Estimated by a model fitted to DFT

We ran surrogate r2SCAN+rVV10 on R-3 MnTiO3(10-14) on Fm-3m ZrO2(110) and found that its separation work is 1.68 J m-2.
We ran surrogate r2SCAN+rVV10 on TiGa3(112) (I4/mmm) deposited on Cs2S(100) (Pnma) (remark: this method failed a lab check: work of separation) and found that its separation work is 0.4 J m-2.
When Re(0001) on Ga2O3(0001) (corundum structure) is calculated with surrogate r2SCAN+rVV10 (remark: this method failed a lab check: a work of adhesion's change between two substrates), the ideal work of separation (W_sep) is 1.44 J m-2.
When P63/mmc Tm(0001) on Pm-3m NdZn(100) is calculated with surrogate r2SCAN+rVV10, the separation work is 2.52 J m-2.
When SrPd2(100) (Fd-3m) deposited on Ca3Ti2O7(100) (Cmc21) is calculated with surrogate r2SCAN+rVV10 (remark: this method failed a lab check: work of separation), the separation work is 1.35 J m-2.
When ScB12(110) (Fm-3m) deposited on Tm2O3(110) (Ia-3) is calculated with surrogate r2SCAN+rVV10 (remark: this method failed a lab check: work of separation), the separation work is 2.92 J m-2.
When Hf2Si(101) (I4/mcm) deposited on RuO2(110) (P42/mnm) is calculated with surrogate r2SCAN+rVV10, the separation work is 4.78 J m-2.
We ran surrogate r2SCAN+rVV10 on Na(110) (Im-3m) deposited on MgF2(100) (P42/mnm) (remark: this method failed a lab check: work of separation) and found that its separation work is 0.43 J m-2.
We ran surrogate r2SCAN+rVV10 on MgTa2O6(101) (P42/mnm) deposited on BaAu2O4(110) (I41/a) and found that its separation work is 0.92 J m-2.
When P-3m1 PtSe2(0001) on I-42d CuPN2(110) is calculated with surrogate r2SCAN+rVV10 (remark: this method failed a lab check: work of separation), the separation work is 0.61 J m-2.
When TbHg(100) (Pm-3m) deposited on ZrSi2(001) (Cmcm) is calculated with surrogate r2SCAN+rVV10, the separation work is 2.84 J m-2.
We ran surrogate r2SCAN+rVV10 on LaCuO3(01-12) (R-3c) deposited on YI3(0001) (R-3) (remark: this method failed a lab check: work of separation) and found that its separation work is 0.33 J m-2.